# ML estimates for known or invented materials (not first-principles results)

MgZnGe2P4 (I-4), Li on Zn's site; ML-r2SCAN with HSE06 band edges (remark: further charges may be stable); (+/0) CTL above the VBM: 0.04 eV
Y2O2(SeO3) (P21/c), O vacancy; ML-HSE06 hybrid DFT (remark: further charges may be stable); (+/0) CTL above the VBM: 2.54 eV
hexagonal zinc(II) oxide (P63mc, #186), Cr incorporated on the Zn sublattice; ML-r2SCAN with HSE06 band edges (remark: further charges may be stable); (+/0) CTL above the VBM: 2.35 eV
LiCu2PS4 (Pmn21), Zn on Li's site; ML-r2SCAN+rVV10 with HSE06 band edges (remark: further charges may be stable); (+/0) CTL above the VBM: 2.10 eV